All results below come from a machine-learned surrogate that estimates what the named method would give; none is a calculation or measurement. Some random noise has been added.

In ML-predicted HSE, the binding energy (positive if they attract) (between neutral defects) associated with silver replacing magnesium adjacent to nitrogen at an interstitial site in B1 magnesia is 1.55 eV.
ML-predicted r²SCAN+rVV10 | the Co(0001)-on-Y2O3(110) (bixbyite type) interface carrying a sheet density of 1.1e15 Cr atoms per cm² (remark: this method failed a lab check: a work of adhesion's change between two substrates) | interfacial work of separation | 1.5 J m⁻²
The short answer is that the ML-predicted HSE pair binding energy (energy cost of separating the pair) for neutral defects for Bi on O's site next to Ge on Zr's site in ZrSiO4 (I41/amd) is about 3.32 eV.
The ML-predicted HSE binding energy (positive if they attract) (between neutral defects) for interstitial H next to interstitial Zn in diamond cubic Si (Fd-3m) is about 1.2 eV.
Estimated binding energy of the complex (neutral pair from neutral constituents, positive = bound) for Se on Si's site next to interstitial Ag in zinc-blende SiGe (F-43m, an ordered alloy) (ML-predicted HSE): 0.7 eV.
In the ML-predicted r²SCAN+rVV10 description of Bi(0001) in contact with YOF(0001) (rhombohedral oxyfluoride type) across an interface containing a sheet density of 2.7e14 F atoms per cm² (remark: this method failed a lab check: a work of adhesion's change between two substrates), the relaxed work of separation is about 0.4 J m⁻².
Entry for phosphorus replacing oxygen paired with phosphorus replacing oxygen in monoclinic ZrO2 (P21/c): ML-predicted HSE binding energy (positive if they attract) (between neutral defects) = 0.9 eV.
Estimated energy of segregation (dopant at the optimal interface site minus dopant in the semiconductor) for one Mn atom in an interstitial position where Be (hcp) meets SiGe(001) (remark: an idealized interface) (ML-predicted r²SCAN): -2.6 eV.
Turning to Al on Si's site next to Cd on Si's site in 4H-SiC (P63mc), the ML-predicted HSE association energy for neutral defects (isolated defects minus complex) amounts to 0.3 eV.
The ML-predicted HSE data give the E<sub>b</sub> for neutral defects (positive = bound) for a hydrogen substitutional on oxygen paired with a zinc substitutional on hafnium in HfSiO<sub>4</sub> (#141) as 2.95 eV.
Density functional theory with ML-predicted r²SCAN puts the best-site segregation energy (interface minus semiconductor interior) for a single Co interstitial at the Ge(110) face beneath a layer of Lu3Si5 (remark: an idealized interface) at -2.19 eV.
For an overlayer of Os(0001) on WO3(001) (monoclinic tungsten trioxide type) with B at 2/3 monolayer coverage at the buried interface (remark: this method failed a lab check: a work of adhesion's change between two substrates), the relaxed separation work expected from ML-predicted r²SCAN+rVV10 is about 1.26 J m⁻².
In the ML-predicted r²SCAN description of Rh(001) bonded to CaTiO3(100) (orthorhombic perovskite type) with 1.4e15 Mg atoms per square centimetre in between (remark: not checked against measurements), the impurity-modified work of separation is about 1.11 J m⁻².
For a system consisting of an interstitial Al atom trapped by the dopant-decorated vacancy BiV in Si-I, the ML-predicted HSE trapping energy (energy released when the neutral cluster binds one more neutral interstitial) is about 4.9 eV.
For C on N's site next to Ta on B's site in BN (F-43m), we find the ML-predicted HSE binding energy of the complex (isolated defects minus complex) for neutral pair from neutral constituents to be about 4.7 eV.
